{"formula": "triclinic BaSrGdBiO₆", "sg": "P1̄", "case": "neutral V_Bi defect, Bi-rich", "xc": "ML-r2SCAN meta-GGA", "formation enthalpy [eV]": 8.64}
{"formula": "cubic Y₃ScO₆", "sg": "Ia3̄", "case": "Zr_Sc defect, in the growth regime where the defect forms most readily", "xc": "ML-r²SCAN with HSE06 band edges", "remark": "further charges may be stable", "E_form (EF at midgap) [eV]": -1.72}
{"formula": "GdVO₄(110) [I4₁/amd] on a SrO₂(001) [I4/mmm] substrate", "xc": "ML-r²SCAN+rVV10", "remark": "this method failed a lab check", "work per unit area to separate the interface into two free surfaces [J m⁻²]": 0.61}
{"formula": "ZnS(110) contacted by Hf₂Si", "xc": "ML-r²SCAN with HSE06 band edges", "remark": "this method failed a lab check", "electron Schottky barrier [eV]": 0.99}
{"formula": "Ni2Mn3O8", "sg": "C2/m", "case": "at 300 K", "xc": "ML-r²SCAN+U", "κL (isotopically pure) [W/mK]": 26.5}
{"formula": "orthorhombic HgZn₂Ge₃As₂P₄ (010)", "sg": "Fdd2", "xc": "ML-r2SCAN meta-GGA", "E_vac − E_VBM [eV]": 5.35}
{"formula": "tetragonal TaNbGaC", "sg": "P4/mmm", "xc": "ML-r2SCAN meta-GGA", "unscreened plasma frequency [eV]": 5.10}
{"formula": "1L HfSe₂ on a Ga(010) electrode", "xc": "ML-r²SCAN+rVV10", "rigid work of separation [J m⁻²]": 0.61}